## YTi4V4Pd11 (P42/mmc)
ML-r²SCAN results
shear modulus: 62 GPa

## Au3Ru8PdY4O24 (P422)
ML-r²SCAN results
shear modulus: 64 GPa

## Bi3Tl6Ce8Ca (P21/m)
ML-r²SCAN+rVV10 results
shear modulus: 27.2 GPa

## AlAg2Sr2 (Immm)
ML-r²SCAN results
shear modulus: 18.3 GPa